Machine-learning estimates, not calculations

1. monoclinic HfO2, 1NN complex of one In atom in place of a host Hf atom with the Li-on-Hf substitution: surrogate HSE06 (remark: shallow levels aren't counted) position of the +1/0 level above the VBM 0.52 eV